Estimates, from a fitted model

# ML-estimated energy gap [electron volts]; ML-estimated thermal conductivity [W/(m K)]; ML-estimated high-frequency dielectric constant; ML-estimated linear thermal expansion coefficient [10⁻⁶ K⁻¹]; ML-estimated elastic modulus [GPa]
Sb0.75P1.25Os is 0.76, 14.1, 16, 7.0, 286
Sr2.91Ba0.09Bi1.06N0.97O0.05 is 0.88, 1.29, 9, 14, 83
dysprosium sesquiselenide is 1.82, 1.48, 8.0, 12, 83
Cu0.68Ga0.64Ge0.35S1.25O0.75 is 2.43, 1.94, 5.2, 8, 76
CoSiTe3 is 0.49, 1.78, 14, 13, 47.9
Sr8Gd3Cu9Ni2O21 is 1.46, 2.28, 5.4, 13, 133
K0.3Rb0.7H is 4.65, 2.10, 2.7, 30, 21.1
Ag0.928Na2.07YBr4.5Cl1.5 is 4.05, 0.418, 3.1, 30, 22.2
GaP3N3Cl9 is 4.37, 1.37, 3.0, 25, 15.8
SrZnSeO is 3.07, 2.43, 4.6, 12, 78
Zn0.83Hg0.17Te is 1.45, 1.83, 8.0, 7.8, 57
Bi2Te0.29Se2.71 is 0.33, 0.88, 24, 15, 51
CsSc9(Cd2Se9)2 is 1.58, 1.92, 6.6, 10, 58
CsAuI0.6Br2.4 is 1.45, 0.437, 10, 36, 18.4
Sb3BiPb7S13 is 1.13, 0.54, 12, 17, 42.1
Ga8C3N4 is 1.72, 21.3, 6.4, 8, 225
Pt2MoO5 (P2_1/c) is 1.61, 12.9, 7.4, 10, 107
SnBi0.27As1.73Te4 is 0.42, 0.72, 48, 19, 52
NaH5Te3SN2O4 (P21/c) is 2.87, 0.97, 4.0, 25, 26.1
Ba2Y0.92Sm0.08GaTe5 is 1.08, 0.65, 7.3, 14, 43.2
BaV2Se0.98Te0.02O8 is 2.30, 1.45, 4.2, 14, 61
Si0.06Ge0.94Se2 is 2.29, 1.82, 6.4, 11, 32.1
Pb0.95Sn0.05Te (Fm-3m) is 0.25, 1.82, 33, 20, 60
RbDy2AgS4 is 2.29, 1.35, 5.5, 14, 72